Machine-learning estimates, not calculations

Q: What does ML-r²SCAN+rVV10 give for a TlBr(110)/RbSmS2(0001) stack?
A: The work of separation per unit area is 0.3 J m⁻².

Q: What does ML-r²SCAN+rVV10 give for F-43m BeS(111)A on P-3m1 MgBr2(0001)?
A: The work of separation per unit area is 0.2 J m⁻².

Q: What does ML-r²SCAN+rVV10 give for a Cu2HgSiTe4(001)/Hg3S2Cl2(100) stack?
A: The work of separation per unit area is 0.5 J m⁻².

Task: estimate the ML-r²SCAN+rVV10 result for a Ni3Si(110)/TaGe2(10-10) stack.
Answer: work of separation per unit area 4.4 J m⁻²

Q: What does ML-r²SCAN+rVV10 give for a LuRh2(100)/PbS(100) stack (remark: this method failed a lab check: work of separation)?
A: The work of separation per unit area is 2 J m⁻².

Task: estimate the ML-r²SCAN+rVV10 result for a TbTe(100)/LaPd3(111) stack.
Answer: work of separation per unit area 1.5 J m⁻²

Q: What does ML-r²SCAN+rVV10 give for Pnma TaVO5(100) on Cmcm BaPdS2(010)?
A: The work of separation per unit area is 0.5 J m⁻².

Task: estimate the ML-r²SCAN+rVV10 result for C2/m Pt3Si(11-1) on Fd-3m ScNi2(111).
Answer: work of separation per unit area 4.5 J m⁻²

Q: What does ML-r²SCAN+rVV10 give for Li(110) bonded to MoN(0001) (δ-MoN structure) (remark: this method has passed no lab check, and failed one on pairs that react)?
A: The interface separation energy is 3.3 J m⁻².

Task: estimate the ML-r²SCAN+rVV10 result for a Ta2C(0001)/Hf2Ge(211) stack.
Answer: work of separation per unit area 4.6 J m⁻²

Q: What does ML-r²SCAN+rVV10 give for a HfH2(112)/KLaTe2(0001) stack (remark: this method failed a lab check: work of separation)?
A: The work of separation per unit area is 0.5 J m⁻².

Task: estimate the ML-r²SCAN+rVV10 result for a PrB6(111)/Ni3Ge(111) stack.
Answer: work of separation per unit area 2.5 J m⁻²